Machine-learning estimates, not calculations

| formula | space group | system | functional | remark | result |
|---|---|---|---|---|---|
| monoclinic indium gallium zinc oxide (InGaZnO4) | P2/m, No. 10 | Cd–Zn defect pair (Cd_Ga–Zn_Ga), ordered alloy | estimated hybrid DFT (HSE06) | shallow levels aren't counted | (-/0) defect level above the top of the valence band 0.68 eV |
| corundum (Al2O3) | - | Be–Cu defect pair (Be_Al–Cu_i) | ML-estimated hybrid DFT (HSE06) | shallow levels aren't counted | (2-/0) defect level above the top of the valence band 7.64 eV |
| polar orthorhombic HfO2 | Pca2_1, No. 29 | Re–Re defect pair (Re_Hf–Re_Hf) | estimated hybrid DFT (HSE06) | shallow levels aren't counted | (3-/2-) defect level above the top of the valence band 5.07 eV |
| 4H-SiC | P63mc | Bi on C's site next to Sb on Si's site | ML-estimated hybrid DFT (HSE06) | shallow levels aren't counted | (0/2+) defect level above the top of the valence band 1.96 eV |
| gallium nitride (GaN) | - | Sc–Fe defect pair (Sc_Ga–Fe_i) | ML-predicted hybrid DFT (HSE06) | shallow levels aren't counted | (2+/3+) defect level above the top of the valence band 0.15 eV |
| anatase TiO2 | I41/amd | As on Ti's site next to interstitial Fe | ML-hybrid DFT (HSE06) | shallow levels aren't counted | (2+/3+) defect level above the top of the valence band 2.29 eV |
| Ge | - | S–Cr defect pair (S_Ge–Cr_i) | ML-estimated hybrid DFT (HSE06) | shallow levels aren't counted | (+/2+) defect level above the top of the valence band 0.13 eV |
| quartz-type GeO2 | - | Cd–Cu defect pair (Cd_Ge–Cu_Ge) | ML-estimated hybrid DFT (HSE06) | shallow levels aren't counted | (5-/4-) defect level above the top of the valence band 4.88 eV |
| monoclinic ordered Hf0.5Zr0.5O2 | Pc, No. 7 | Ba–Y defect pair (Ba_Zr–Y_Zr), ordered alloy | ML-hybrid DFT (HSE06) | shallow levels aren't counted | (0/+) defect level above the top of the valence band 0.65 eV |
| zinc oxide (ZnO) | - | La–Zn defect pair (La_Zn–Zn_i) | ML-predicted hybrid DFT (HSE06) | shallow levels aren't counted | (+/3+) defect level above the top of the valence band 2.25 eV |
| A-La2O3 | - | Br–Ta defect pair (Br_O–Ta_La) | ML-estimated hybrid DFT (HSE06) | shallow levels aren't counted | (3+/5+) defect level above the top of the valence band 0.37 eV |
| zinc-blende ZnS | F-43m | Be on Zn's site next to Sc on Zn's site | surrogate hybrid DFT (HSE06) | shallow levels aren't counted | (-/0) defect level above the top of the valence band 3.19 eV |
| magnesium oxide (MgO) | - | Li–Zr defect pair (Li_Mg–Zr_Mg) | surrogate hybrid DFT (HSE06) | shallow levels aren't counted | (-/0) defect level above the top of the valence band 5.99 eV |
| monoclinic ZrO2 | P21/c | Sb on Zr's site next to interstitial Cl | ML-predicted hybrid DFT (HSE06) | shallow levels aren't counted | (0/+) defect level above the top of the valence band 3.27 eV |
| C | Fd-3m | F on C's site next to O on C's site | ML-estimated hybrid DFT (HSE06) | shallow levels aren't counted | (0/+) defect level above the top of the valence band 2.75 eV |
| β-Ga2O3 | C2/m, No. 12 | Si–C defect pair (Si_Ga–C_i) | ML-predicted hybrid DFT (HSE06) | shallow levels aren't counted | (+/2+) defect level above the top of the valence band 2.88 eV |